Properties predicted by machine learning for materials that may not exist

We ran ML-r²SCAN on the (001) surface plane of H<sub>4</sub>N<sub>3</sub>O<sub>21</sub>PSn<sub>7</sub> (P2<sub>1</sub>) and found that its ionization potential (IP) is 7.27 eV.

When P on the Sn site (PSn) in chalcopyrite MgP<sub>2</sub>Sn is calculated with ML-r²SCAN+rVV10 with HSE06 band edges (remark: further charges may be stable), the donor level (+/0) above E<sub>v</sub> is 1.61 eV.

We ran an ML model of the study of adsorption in HSE06 (starting from r²SCAN's structures) on the (11-20) surface plane of Bi<sub>2</sub>PbSe<sub>4</sub> (R-3m) and found that its nitrogen adsorption energy calculated with the HSE06 hybrid functional is 2.18 eV.

When ordered AlNi<sub>5</sub>Te<sub>0.5</sub>Se<sub>0.5</sub> (Fmmm) is calculated with ML-LDA, the shear elastic modulus is 62 GPa.

We ran ML-r²SCAN+rVV10 on a-C<sub>0.81</sub>H<sub>0.07</sub>Si<sub>0.06</sub>N<sub>0.06</sub> (density 3.173 g/cm³) (remark: a learned potential made the glass) and found that its elastic modulus (E) is 603 GPa.

We ran ML-r²SCAN on Ga<sub>3</sub>La<sub>4</sub>N<sub>7</sub> (P3<sub>1</sub>) (temperature: 300) and found that its average lattice thermal conductivity κ<sub>L</sub> at 300 K without isotope scattering (Boltzmann transport equation, r2SCAN) is 2.31 W/(m·K).

When NaNb<sub>0.75</sub>Sb<sub>0.25</sub>O<sub>3</sub>/AgTaO<sub>3</sub> grown on KTaO<sub>3</sub>(001) is calculated with an ML model of a dielectric-dependent hybrid+SOC (remark: this method failed a lab check), the ΔE<sub>c</sub> (AgTaO<sub>3</sub> relative to NaNb<sub>0.75</sub>Sb<sub>0.25</sub>O<sub>3</sub>) is 0.48 eV.

We ran ML-r²SCAN+rVV10 on amorphous Al<sub>2</sub>O<sub>3</sub>/Nb<sub>2</sub>O<sub>5</sub>/B<sub>2</sub>O<sub>3</sub>-doped SiO<sub>2</sub> (10.7 mol% Al<sub>2</sub>O<sub>3</sub>, 6 mol% Nb<sub>2</sub>O<sub>5</sub> and 2.4 mol% B<sub>2</sub>O<sub>3</sub>) (remark: a learned potential made the glass) and found that its formation energy per atom (E<sub>form</sub>) is -2.95 eV per atom.

We ran ML-r²SCAN on La2NiB10 (Pbam) and found that its ω<sub>p</sub> is 2.94 eV.

We ran ML-r²SCAN on AlN(0001) covered by CoAl and found that its interfacial energy γ is 2.24 J/m2.

We ran ML-r²SCAN+rVV10 on Ba(110) deposited on PdSi(011) (MnP type) (remark: this method failed a lab check) and found that its work of separation is 2.15 J/m2.

When ordered Ta<sub>0.2</sub>Nb<sub>0.8</sub>Mn (P4/mmm) is calculated with ML-r²SCAN, the shear elastic modulus is 111 GPa.